Machine-learning estimates, not calculations

{"compound": "baddeleyite-type HfO2", "system": "Ba_Hf-Re_Hf pair", "method": "ML-predicted HSE06", "remark": "shallow levels aren't counted", "transition level above valence band (-3/-4) [eV]": 5.61}
{"compound": "4H-SiC", "system": "single C interstitial immediately neighbouring a single Cu atom replacing C", "method": "ML-predicted HSE06", "remark": "shallow levels aren't counted", "ε(-1/-2) measured down from the conduction band edge [eV]": 0.29}